Estimated by a model fitted to DFT

- R-3m Ba3V2O8(0001) on P4/nmm AgLaOS(001): surrogate r²SCAN+rVV10 interfacial work of separation 0.85 J/m²
- Ti₃Al(101̄0) (P6₃/mmc) on a NiMnSb(111) (F4̄3m) substrate: surrogate r²SCAN+rVV10 interfacial work of separation 3.61 J/m²
- Al(001) on LiNbO3(11−20) (lithium niobate structure): surrogate r²SCAN+rVV10 (remark: this method failed a lab check: a work of adhesion's change between two substrates) interfacial work of separation 1.2 J/m²
- ZrSi₂(010) (Cmcm) on a V₃Si(100) (Pm3̄n) substrate: surrogate r²SCAN+rVV10 interfacial work of separation 4.3 J/m²
- Zr(0001)/Ti₅Si₃(101̄0) stack: surrogate r²SCAN+rVV10 (remark: this method has passed no lab check, and failed one on pairs that react) interfacial work of separation 3.82 J/m²
- TaIr₃(100) (Pm3̄m) on an ErMg(100) (Pm3̄m) substrate: surrogate r²SCAN+rVV10 interfacial work of separation 4.73 J/m²
- NiB(110) (Cmcm) on an Al(111) (Fm3̄m) substrate: surrogate r²SCAN+rVV10 interfacial work of separation 3.09 J/m²
- TaNi₂(001) (I4/mmm) on a Na(100) (Im3̄m) substrate: surrogate r²SCAN+rVV10 interfacial work of separation 1.82 J/m²
- TiSi₂(010) (Cmcm) on a RuAs₂(001) (Pnnm) substrate: surrogate r²SCAN+rVV10 (remark: this method failed a lab check: work of separation) interfacial work of separation 3.01 J/m²
- P21/c SrBiO3(10-1) on P-43n Ag3PO4(110): surrogate r²SCAN+rVV10 interfacial work of separation 0.99 J/m²
- BiO₂(100) (C2/c) on a CdCN₂(011̄2) (R3̄m) substrate: surrogate r²SCAN+rVV10 interfacial work of separation 0.46 J/m²
- BaAgSb(101̄0) (P6₃/mmc) on a C(100) (Fd3̄m) substrate: surrogate r²SCAN+rVV10 interfacial work of separation 1.11 J/m²
- P6/mmm NbB2(0001) on F-43m GaAs(111)A: surrogate r²SCAN+rVV10 (remark: this method failed a lab check: work of separation) interfacial work of separation 3.07 J/m²
- FeCo(110) (Pm3̄m) on an Ar(111) (Fm3̄m) substrate: surrogate r²SCAN+rVV10 (remark: this method failed a lab check: work of separation) interfacial work of separation 0.11 J/m²
- HfZrO₄(001) (P2₁) [ferroelectric hafnia (100)] on a BiGaO₃(100) (Pcca) substrate: surrogate r²SCAN+rVV10 interfacial work of separation 1.75 J/m²
- TiN(001)/Ta₂O₅(110) stack: surrogate r²SCAN+rVV10 (remark: this method failed a lab check: a work of adhesion's change between two substrates) interfacial work of separation 1.56 J/m²
- DyH₂(111) (Fm3̄m) on a Sb₂TeSe₂(0001) (R3m) substrate: surrogate r²SCAN+rVV10 (remark: this method failed a lab check: work of separation) interfacial work of separation 0.78 J/m²
- SrHg(110) (Pm3̄m) on a Co₂AlSi₂(0001) (P3̄m1) substrate: surrogate r²SCAN+rVV10 interfacial work of separation 1.99 J/m²
- NiAl(110) (Pm3̄m) on an AlGaAs₂(112) (P4̄m2) [zincblende (110)] substrate: surrogate r²SCAN+rVV10 (remark: this method failed a lab check: work of separation) interfacial work of separation 1.5 J/m²
- MoSe₂(0001) (P6₃/mmc) on a BaTiO₃(112̄0) (R3m) substrate: surrogate r²SCAN+rVV10 interfacial work of separation 0.35 J/m²
- CrO₂(110) (P4₂/mnm) on a CrSi₂(101̄0) (P6₂22) substrate: surrogate r²SCAN+rVV10 (remark: this method failed a lab check: work of separation) interfacial work of separation 3.03 J/m²
- Fm-3m Pb(100) on I41/amd TiO2(101): surrogate r²SCAN+rVV10 (remark: this method failed a lab check: work of separation) interfacial work of separation 0.43 J/m²
- Pt(111) (Fm3̄m) on a Pt₆Si₅(001) (P2₁/m) substrate: surrogate r²SCAN+rVV10 interfacial work of separation 4.09 J/m²
- Fm-3m Pb(100) on R-3m MgCN2(01-12): surrogate r²SCAN+rVV10 (remark: this method failed a lab check: work of separation) interfacial work of separation 0.34 J/m²